YAs on a Ga₂AsSb(110) substrate | ML-DFT (r2SCAN) | γ_int 0.7 J/m^2
Pd₂Si on a ZnS(110) substrate | ML-DFT (r2SCAN) | γ_int 1.4 J/m^2
ZrNi on a CdSe(0001) substrate | ML-DFT (r2SCAN) | γ_int -0.4 J/m^2
ScNi₂Ga on an AlGaN₂(0001) substrate | ML-DFT (r2SCAN) | γ_int 0.4 J/m^2
Mg on a GaAs(001) substrate | ML-DFT (r2SCAN) | γ_int -0.2 J/m^2
ZrB12 on InAlAs2(110) | ML-DFT (r2SCAN) | γ_int 1.6 J/m^2
MgGa2 on Si(001), with segregated Ti | ML-DFT (r2SCAN) | γ_int 0.6 J/m^2
Ru₂Si on a ZnO(101̄0) substrate | ML-DFT (r2SCAN) | γ_int 1.4 J/m^2
Mo₃Si on a 4H-SiC(0001̄) substrate | ML-DFT (r2SCAN) | γ_int 2.2 J/m^2
Sc₂Pt on a Cd₂SeTe(001) substrate | ML-DFT (r2SCAN) | γ_int -0.7 J/m^2
Pd₃P on a ZnTe(110) substrate | ML-DFT (r2SCAN) | γ_int 0.7 J/m^2
Nb₃Ge on an AlGaN₂(101̄0) substrate | ML-DFT (r2SCAN) | γ_int 1.2 J/m^2
Sc5Si3 on BAs(110) | ML-DFT (r2SCAN) | γ_int -0.2 J/m^2
ScCo on a Cd₂SeTe(001) substrate | ML-DFT (r2SCAN) | γ_int -0.3 J/m^2
PdSn on a Cd₂SeTe(110) substrate | ML-DFT (r2SCAN) | γ_int 0.7 J/m^2
Nb₃Te on a Si(111) substrate, with segregated O | ML-DFT (r2SCAN) | γ_int -0.9 J/m^2